# Approximate values from a learned model for materials that may not exist

crystal, space group, case, functional, remark, formation energy E_f of the defect with charge -1 for a Fermi level at the top of the valence band [eV]
MgSiO3, "P21/c, No. 14", "gadolinium at the magnesium position, at the chemical potential limit most favorable to the defect", ML-r2SCAN with HSE06 band edges, further charges may be stable, 9.27
PKU-5 (Al4B6O15), -, "Ho on Al's site, in the growth that favours it most", ML-r2SCAN with HSE06 band edges, further charges may be stable, 9.41
Be2Ge2AsP3, C2, "interstitial H, in the growth that favours it most", ML-r2SCAN with HSE06 band edges, further charges may be stable, 3.41
ordered AgSn0.5Ge0.5S2, "Pmn21, No. 31", "nitrogen at the sulfur position, at the chemical potential limit most favorable to the defect", ML-r2SCAN with HSE06 band edges, further charges may be stable, 3.39